ML estimates for possibly hypothetical materials (not simulated directly):

[ML-r²SCAN+rVV10] Sc2Ba4Te3N2 [I4/mmm, No. 139]: mean sound speed = 2.46 km/s
[ML-r²SCAN] Nb2ScHf5As2P6 [P42/nnm, No. 134]: mean sound speed = 3.34 km/s
[ML-r²SCAN] AgSeAsO6 [C2/m, No. 12]: mean sound speed = 2.78 km/s
[ML-r²SCAN] Ga4CO4 [Cmc21, No. 36]: mean sound speed = 3.84 km/s
[ML-r²SCAN+U] Zn2CoCu8Pb3Se3O16 [C2]: mean sound speed = 2.37 km/s
[ML-r²SCAN+rVV10] AlLa6As3Te2 [C2/m, No. 12]: mean sound speed = 2.67 km/s
[ML-r²SCAN] Ca2RhPt4Ge3 [P-4m2]: mean sound speed = 1.91 km/s
[ML-r²SCAN] Zn5CuPtBa [Imm2, No. 44]: mean sound speed = 1.85 km/s
[ML-r²SCAN] Nb4SiC2P [P-6m2]: mean sound speed = 4.78 km/s
[ML-r²SCAN] PdSrF6 [P-31c, No. 163]: mean sound speed = 1.73 km/s
[ML-r²SCAN] CrV2Si2 [P4/mbm, No. 127]: mean sound speed = 5.37 km/s
[ML-r²SCAN+rVV10] GaTe2IrS4 [Cmmm, No. 65]: mean sound speed = 2.12 km/s
[ML-r²SCAN+rVV10] C4Cl14CaN2Pd7 [P-1, No. 2]: mean sound speed = 1.60 km/s
[ML-r²SCAN] Ga4GeO4 [Cmc21, No. 36]: mean sound speed = 3.04 km/s
[ML-r²SCAN] Al3Sr8 [P-1, No. 2]: mean sound speed = 2.37 km/s
[ML-r²SCAN] AlNi3Ca2Ge4 [C2, No. 5]: mean sound speed = 3.17 km/s
[ML-r²SCAN] Cu3TeS3Cl [R3m, No. 160]: mean sound speed = 2.22 km/s
[ML-r²SCAN] Rh4GaIn8MgCa2 [R3m, No. 160]: mean sound speed = 2.28 km/s
[ML-r²SCAN] RuCrNbSc [P4mm, No. 99]: mean sound speed = 3.45 km/s
[ML-r²SCAN] Na2VO2(SO4) [C2/c]: mean sound speed = 3.33 km/s
[ML-r²SCAN] Sc3Cr17Sm2 [R-3m, No. 166]: mean sound speed = 3.29 km/s
[ML-r²SCAN] Y2FeIr4Te4 [P21/m]: mean sound speed = 2.26 km/s
[ML-r²SCAN] La14Cr3Ge6Ru3Au12 [P1, No. 1]: mean sound speed = 1.88 km/s
[ML-r²SCAN] In3Ru3C4 [R-3m]: mean sound speed = 3.25 km/s